README: all listed values are machine-learned estimates of what the stated method would give and should not be cited as calculations or measurements. Some random noise has been added.

Question: For a layer of In (101) on a substrate of Ta₂C (0001) (anti-CdI2 structure) with an amount of P equivalent to 3/4 ML sandwiched between them (remark: this method has passed no lab check, and failed one on pairs that react), what is the impurity-modified work of separation in ML-r2SCAN+rVV10? Answer: 1.28 J m⁻².
With the ML-r2SCAN+rVV10 functional, the work of separation (relaxed separated slabs minus the joined interface, per unit area, with the impurity on its preferred side) for an interface holding Al at a dose of 1.3e15 cm^-2 between Bi (0001) and YVO₄ (100) (zircon structure) (remark: this method failed a lab check: a work of adhesion's change between two substrates) works out to about 0.7 J m⁻².
In the ML-r2SCAN+rVV10 description of a layer of Nb (110) on a substrate of Ta₂C (0001) (anti-CdI2 structure) with 7.8e14 atoms/cm² of C sandwiched between them (remark: this method has passed no lab check, and failed one on pairs that react), the relaxed work of adhesion is 6.24 J m⁻².
The ML-r2SCAN+rVV10 functional places the work of separation (relaxed separated slabs minus the joined interface, per unit area, with the impurity on its preferred side) for Be (0001) deposited over Si impurities at 8.6e14 cm⁻² on MoB₂ (101̄4) (rhombohedral MoB₂ structure) (remark: this method has passed no lab check, and failed one on pairs that react) at 1.7 J m⁻².
Our ML-r2SCAN estimate of the interfacial work of separation (both surfaces relaxed, impurity retained by the one that binds it more strongly) for N-ended TaN (112̄1) (ε-TaN structure) coated with Ni (001), with Ti impurities at 1.2e15 cm⁻² at the boundary (remark: not checked against measurements) is about 4.45 J m⁻².
The ML-r2SCAN+rVV10 functional places the work of separation (relaxed separated slabs minus the joined interface, per unit area, with the impurity on its preferred side) for Ag (111)/IrO₂ (110) (rutile structure) with an amount of S equivalent to 0.94 ML between film and substrate (remark: this method has passed no lab check, and failed one on pairs that react) at 0.88 J m⁻².
As for the Cu (111)/BaO-ended BaZrO₃ (001) (cubic perovskite structure) stack with S impurities at 5.7e14 cm⁻² between the layers (remark: not checked against measurements), the work of adhesion (energy per area to part the interface into relaxed surfaces, leaving the impurity where the energy is lower) with ML-r2SCAN comes out at 0.7 J m⁻².
For a system consisting of the interface between Al (001) and VN (001) (rock salt structure) containing a sheet density of 4.0e14 O atoms per cm² (remark: this method has passed no lab check, and failed one on pairs that react), the ML-r2SCAN+rVV10 relaxed work of separation (cost per unit area of detaching the film, with the impurity on the more favourable face) is 1.3 J m⁻².
Note on BeAl₂O₄ (101) (olivine structure) covered first with a sheet density of 4.4e14 Al atoms per cm² and then with TiAl (101) (remark: not checked against measurements): film-substrate work of separation (including relaxation, with the impurity remaining on the surface where it is more stable) with ML-r2SCAN is 1.2 J m⁻².
Note that the ML-r2SCAN+rVV10 relaxed adhesion energy (work per area to split the interface, minimized over which surface keeps the impurity) for the Os (0001)/Al₂O₃ (0001) (corundum structure) junction incorporating F at 1/2 monolayer coverage (remark: this method failed a lab check: a work of adhesion's change between two substrates) is 1.38 J m⁻².
Our ML-r2SCAN+rVV10 estimate of the relaxed work of separation (impurity left on the energetically preferred surface) for Pt (111) bonded to MgAl₂O₄ (001) (spinel structure) with H at a coverage of 1.42 ML in between (remark: this method failed a lab check: a work of adhesion's change between two substrates) is 0.6 J m⁻².
The ML-r2SCAN data give the relaxed interfacial work of separation for Ca (111) on N-ended Ta₂N (112̄1) (ε-Fe2N structure) with 9.8 atoms/nm² of F trapped beneath the film (remark: not checked against measurements) as 1.45 J m⁻².
Applied to NiAl (110) on WSi₂ (001) (molybdenum disilicide structure) with 3.6 atoms of Cr per square nanometre where the two meet (remark: not checked against measurements), ML-r2SCAN gives the work of separation after relaxation as about 2.4 J m⁻².
Note on the interface between Cr (110) and Sn-ended Zr₂SnC (0001) (211 MAX structure) containing S at 0.38 monolayer coverage (remark: not checked against measurements): impurity-modified work of separation with ML-r2SCAN is about 0.09 J m⁻².
System: the Ga (010)/Sr-ended SrVO₃ (001) (cubic perovskite structure) interface with a sheet density of 4.1e14 N atoms per cm² (remark: this method has passed no lab check, and failed one on pairs that react); functional: ML-r2SCAN+rVV10; work of adhesion (energy per area to part the interface into relaxed surfaces, leaving the impurity where the energy is lower): 1.0 J m⁻².
Property: relaxed work of adhesion; system: a layer of Pd (111) on a substrate of HfO₂ (110) (polar orthorhombic hafnia structure) with an amount of H equivalent to 0.18 ML sandwiched between them (remark: not checked against measurements); ML-r2SCAN value: 1.1 J m⁻².
Turning to the Sn (100)/ZrSiO₄ (100) (zircon structure) stack with 1.3e15 F atoms per square centimetre between the layers (remark: this method failed a lab check: a work of adhesion's change between two substrates), the ML-r2SCAN+rVV10 relaxed interfacial work of separation amounts to 1.36 J m⁻².
The work of separation after relaxation for the Rh (111)-on-LaScO₃ (001) (orthorhombic perovskite structure) interface carrying H at an areal density of 9.7 nm^-2 (remark: not checked against measurements), according to ML-r2SCAN, is about 0.8 J m⁻².
